Machine-learning estimates, not calculations

## RuAl(110)/Ho(10$\bar{1}$1) junction
ML-predicted r²SCAN+rVV10 results
ideal work of separation: 3.52 J m⁻²

## Ti$_{3}$Al(10$\bar{1}$0)/TaC(100) junction
ML-predicted r²SCAN+rVV10 results
ideal work of separation: 3.26 J m⁻²

## ZnAl$_{2}$O$_{4}$(100)/CaS(100) junction
ML-predicted r²SCAN+rVV10 results
ideal work of separation: 1.51 J m⁻²

## Cu3Au(111) on Sb2O3(100) (valentinite structure)
ML-predicted r²SCAN+rVV10 results
remark: this method failed a lab check: a work of adhesion's change between two substrates
ideal work of separation: 0.52 J m⁻²

## PtTe(0001)/Ti$_{2}$AlN(10$\bar{1}$0) junction
ML-predicted r²SCAN+rVV10 results
ideal work of separation: 1.09 J m⁻²

## Zn(0001)/CdAs$_{2}$O$_{6}$(10$\bar{1}$1) junction
ML-predicted r²SCAN+rVV10 results
remark: this method failed a lab check: work of separation
ideal work of separation: 1.03 J m⁻²

## P-3m1 BaMg2P2(0001) on P42/mnm NiF2(110)
ML-predicted r²SCAN+rVV10 results
ideal work of separation: 0.8 J m⁻²

## Pbam Y4C5(010) on P-3m1 Ni2In3(10-10)
ML-predicted r²SCAN+rVV10 results
ideal work of separation: 2.14 J m⁻²

## HfC(100)/CaNb$_{2}$O$_{6}$(010) junction
ML-predicted r²SCAN+rVV10 results
remark: this method failed a lab check: work of separation
ideal work of separation: 1.32 J m⁻²

## Ir(001)–TaN-terminated ε-Fe2N-structured Ta$_{2}$N($\bar{1}$2$\bar{1}$1) interface
ML-predicted r²SCAN+rVV10 results
remark: this method has passed no lab check, and failed one on pairs that react
ideal work of separation: 6.02 J m⁻²

## I4/mcm Ta2Si(112) on Pnma PdSi(101)
ML-predicted r²SCAN+rVV10 results
ideal work of separation: 3.69 J m⁻²

## Ta$_{2}$B(001)/KTaO$_{3}$(100) junction
ML-predicted r²SCAN+rVV10 results
remark: this method failed a lab check: work of separation
ideal work of separation: 1 J m⁻²

## HgPo(110)/HfSiO$_{4}$(100) junction
ML-predicted r²SCAN+rVV10 results
remark: this method failed a lab check: work of separation
ideal work of separation: 0.6 J m⁻²

## Cu$_{2}$ZnSnS$_{4}$(100)/TmOI(001) junction
ML-predicted r²SCAN+rVV10 results
ideal work of separation: 0.13 J m⁻²

## Ni$_{3}$S$_{2}$(10$\bar{1}$1)/Cu$_{2}$CdGeSe$_{4}$(001) junction
ML-predicted r²SCAN+rVV10 results
remark: this method failed a lab check: work of separation
ideal work of separation: 0.98 J m⁻²

## NbO(100)/GdInO$_{3}$(10$\bar{1}$0) junction
ML-predicted r²SCAN+rVV10 results
remark: this method failed a lab check: work of separation
ideal work of separation: 2.47 J m⁻²

## WN(10$\bar{1}$0)/Nb$_{3}$B$_{4}$(001) junction
ML-predicted r²SCAN+rVV10 results
ideal work of separation: 3.73 J m⁻²

## P-31m BaSb2O6(10-12) on Fm-3m RbI(100)
ML-predicted r²SCAN+rVV10 results
ideal work of separation: 0.54 J m⁻²

## cubic Rb2PtCl6 (110) deposited on tetragonal RuIn3 (101)
ML-predicted r²SCAN+rVV10 results
ideal work of separation: 1.1 J m⁻²

## FeCo(110)/AuZn(111) junction
ML-predicted r²SCAN+rVV10 results
ideal work of separation: 2.99 J m⁻²

## cubic ZrO$_{2}$(111)/CaIr$_{2}$P$_{2}$(0001) junction
ML-predicted r²SCAN+rVV10 results
ideal work of separation: 1.1 J m⁻²

## Mo$_{3}$B$_{2}$(100)/CuInTe$_{2}$(001) junction
ML-predicted r²SCAN+rVV10 results
remark: this method failed a lab check: work of separation
ideal work of separation: 2.67 J m⁻²

## I4/m Nb5Se4(100) on I41/a HfGeO4(001)
ML-predicted r²SCAN+rVV10 results
remark: this method failed a lab check: work of separation
ideal work of separation: 0.65 J m⁻²

## R-3m PtTe(0001) on Im-3m Na(110)
ML-predicted r²SCAN+rVV10 results
ideal work of separation: 1.12 J m⁻²

## Mo$_{3}$B$_{2}$(110)/V$_{3}$Sb(110) junction
ML-predicted r²SCAN+rVV10 results
ideal work of separation: 6.44 J m⁻²

## Fd-3m YPt2(110) on Fm-3m Mg2Si(110)
ML-predicted r²SCAN+rVV10 results
remark: this method failed a lab check: work of separation
ideal work of separation: 2.65 J m⁻²

## TiRe(100)/Hf$_{3}$Ge$_{2}$(110) junction
ML-predicted r²SCAN+rVV10 results
ideal work of separation: 5.41 J m⁻²

## Fe$_{3}$Si(111)/NbAs(103) junction
ML-predicted r²SCAN+rVV10 results
ideal work of separation: 3.1 J m⁻²

## YZn(110)/YbHg(110) junction
ML-predicted r²SCAN+rVV10 results
ideal work of separation: 2.33 J m⁻²

## Ta$_{2}$GaC(0001)/TaC(100) junction
ML-predicted r²SCAN+rVV10 results
ideal work of separation: 3.97 J m⁻²

## HfSi$_{2}$(010)/Cs$_{2}$SnCl$_{6}$(100) junction
ML-predicted r²SCAN+rVV10 results
remark: this method failed a lab check: work of separation
ideal work of separation: 0.23 J m⁻²

## Ni$_{3}$Sn$_{4}$(100)/BaTe(100) junction
ML-predicted r²SCAN+rVV10 results
remark: this method failed a lab check: work of separation
ideal work of separation: 1.12 J m⁻²